Q: What does ML-HSE06 give for Pb4SCl6 [Cm]?
A: The predicted VBM–CBM gap is 3.23 eV.

Q: What does ML-HSE06 give for AlGaMgGeAs4 [Pm-3m]?
A: The predicted VBM–CBM gap is 0.00 eV.

Q: What does ML-HSE06 give for BeK4As2 [R-3m]?
A: The predicted VBM–CBM gap is 1.55 eV.

Task: estimate the ML-HSE06 result for ordered Ba0.5Ca0.5Cl2 [R-3m].
Answer: predicted VBM–CBM gap 6.41 eV

Task: estimate the ML-HSE06 result for SrCuGaN2 [P3m1].
Answer: predicted VBM–CBM gap 0.80 eV

Task: estimate the ML-HSE06 result for Ru2CaO6 [P42/mnm].
Answer: predicted VBM–CBM gap 1.36 eV

Q: What does ML-HSE06 give for AlRh2Bi2O4S2 [I4/mmm]?
A: The predicted VBM–CBM gap is 0.00 eV.

Task: estimate the ML-HSE06 result for ordered Sn0.75Ge0.25Te [R3m].
Answer: predicted VBM–CBM gap 0.30 eV

Q: What does ML-HSE06 give for InCdO2 [P-1]?
A: The predicted VBM–CBM gap is 0.92 eV.

Q: What does ML-G0W0 with spin-orbit coupling give for Lu2Sr3O6 [Cmce]?
A: The predicted VBM–CBM gap is 5.11 eV.

Task: estimate the ML-HSE06 result for MoBrCl3 [P-1].
Answer: predicted VBM–CBM gap 1.11 eV

Task: estimate the ML-HSE06 result for CaLa4CuO8 [Cmmm].
Answer: predicted VBM–CBM gap 3.36 eV

Q: What does ML-HSE06 give for VNb2AlLi2O10 [I4/m]?
A: The predicted VBM–CBM gap is 3.63 eV.

Task: estimate the ML-HSE06 result for In5S4 [Pa-3].
Answer: predicted VBM–CBM gap 0.00 eV

Task: estimate the ML-DD-r²SCANH with spin-orbit coupling result for HfBiAsO6 [P21212].
Answer: predicted VBM–CBM gap 4.53 eV

Task: estimate the ML-HSE06 result for C13H12S2Se [P-1].
Answer: predicted VBM–CBM gap 2.87 eV

Task: estimate the ML-HSE06 result for PtLa2CaO6 [P1].
Answer: predicted VBM–CBM gap 3.76 eV

Task: estimate the ML-HSE06 result for GeSbS2Br [C2/m].
Answer: predicted VBM–CBM gap 1.40 eV

Q: What does ML-HSE06 give for Se21H13BiF2O2S [P-1]?
A: The predicted VBM–CBM gap is 2.25 eV.

Task: estimate the ML-HSE06 result for In7Ga7Te36Pb15 [P4122].
Answer: predicted VBM–CBM gap 1.01 eV

Q: What does ML-HSE06 give for GeW2O8 [P2/c]?
A: The predicted VBM–CBM gap is 3.97 eV.

Q: What does ML-HSE06 give for Bi3RbO4Cl2 [Amm2]?
A: The predicted VBM–CBM gap is 3.54 eV.

Q: What does ML-HSE06 give for Po3O2Se3 [C2/m]?
A: The predicted VBM–CBM gap is 0.31 eV.

Q: What does ML-HSE06 give for Ba5Ca5La4Y6F50 [P-1]?
A: The predicted VBM–CBM gap is 9.03 eV.

Task: estimate the ML-HSE06 result for Pd3NiW3As4 [I-4m2].
Answer: predicted VBM–CBM gap 0.00 eV

Task: estimate the ML-HSE06 result for ZnPtP6 [Pn-3].
Answer: predicted VBM–CBM gap 0.00 eV

Q: What does ML-HSE06 give for Cs4CaCdS4O16 [P4/n]?
A: The predicted VBM–CBM gap is 6.34 eV.

Task: estimate the ML-G0W0 with spin-orbit coupling result for pyrochlore Hf2Gd2O7.
Answer: predicted VBM–CBM gap 5.54 eV

Task: estimate the ML-HSE06 result for BiAuKRb [R3m].
Answer: predicted VBM–CBM gap 1.10 eV

Q: What does ML-G0W0 with spin-orbit coupling give for Pd2Al20Ca3Ba3O40 [P3m1]?
A: The predicted VBM–CBM gap is 4.52 eV.

Q: What does ML-HSE06 give for KP2Cl7 [P-1]?
A: The predicted VBM–CBM gap is 4.67 eV.

Q: What does ML-HSE06+D3 give for Tm17CdS36 [P-3m1] (remark: 4f levels left out)?
A: The predicted VBM–CBM gap is 0.00 eV.